Output of a DFT surrogate for possibly hypothetical materials

We ran ML-DFT (r2SCAN) on GdRh2Ir3 in P6/mmm and found that its formation energy is -0.40 eV per atom.